Compound  Functional  Predicted band gap Eg of Si0.9375Sn0.0625 [eV]
InP0.6875Sb0.3125/Si0.9375Sn0.0625 heterostructure grown on Ge(001)  ML-HSE06 with spin–orbit coupling  0.67